In place of calculations or measurements, all entries below give a machine-learned model's estimate of what the named method would yield. Some random noise has been added.

Here the relaxed film-substrate work of separation for Sn(100) on PtSi(111) (MnP structure) with 4.5e14 atoms/cm² of Cl trapped beneath the film (remark: not checked against measurements) is given by estimated DFT-r2SCAN as 0.7 J/m².
In this work, the neutral-state binding energy for the As_Mo substitutional defect as a nearest neighbour of an added H atom on top of the layer in MoSe2 monolayer at the estimated DFT-HSE06 level is about 1.8 eV.
The estimated DFT-HSE06 functional places the pair binding energy (neutral defects, > 0 is attractive) for interstitial Al next to interstitial Ti in diamond cubic Si (Fd-3m) at 1.21 eV.
Method: estimated DFT-r2SCAN; property: segregation energy per atom (most stable interface position minus a position inside the semiconductor); structure: the Mn_i defect at the Si(110) face beneath a layer of Ru (remark: an idealized interface); value: about -3.4 eV.
At the estimated DFT-r2SCAN level, the segregation energy (best interface site versus semiconductor bulk, negative values favour pile-up) for substitutional As on the Si site at the junction of BaGe (relaxed from COD 2311050) and Si(001) (remark: an idealized interface) is -0.9 eV.
For reference, the estimated r2SCAN+rVV10 relaxed interfacial work of separation for the Co(0001)/ZrO2(001) (tetragonal zirconia structure) boundary decorated with 3.9 atoms of S per square nanometre (remark: this method failed a lab check: a work of adhesion's change between two substrates) is about 0.29 J/m².
Within the estimated DFT-r2SCAN approximation, the interface segregation energy (lowest-energy interface site minus semiconductor bulk site) for substitutional Sb where Ir meets Si(110) (remark: an idealized interface) takes the value -0.80 eV.
